Compound, Space group, Case, Method, Remark, Result
Sr0.5Pb0.5SnO3/Sr0.5Pb0.5Sn0.25Ti0.75O3 on GdScO3(001), -, -, an ML model of a dielectric-dependent hybrid+SOC, this method failed a lab check, hole barrier from the first layer into the second -0.24 eV
MgZn6In4Te8, Pm-3m, -, ML-r2SCAN+rVV10, -, shear modulus 19.6 GPa
hexagonal Rb2VF7, P63mc, -, ML-DFT-r2SCAN, -, predicted band gap 2.25 eV
Mg2ZrTiO6, Pmmn, -, ML-DFT-r2SCAN, -, bulk modulus 150 GPa
Ag2BiSbSe4, Imma, -, ML-DFT-r2SCAN, -, shear modulus 21.5 GPa
GeAuSe, Cmcm, (110) surface, ML-DFT-r2SCAN, -, adsorption energy of CO by r2SCAN -0.30 eV
monoclinic strontium selenite (SrSeO3), P21/m, Li_Sr center, ML-DFT-HSE06, further charges may be stable, transition level above valence band (0/-1) 0.61 eV
MoTe2 monolayer supported on Zr(10-10), -, -, ML-r2SCAN+rVV10 with HSE06 band edges, this method failed a lab check, electron barrier 0.71 eV